Estimated by a model fitted to DFT

the V3Sn(100) (Pm-3n)/SiC2N4(100) (Pn-3m) interface was studied in ML-predicted r²SCAN+rVV10 (remark: this method failed a lab check: work of separation), where its ideal work of separation equals 2.21 J/m².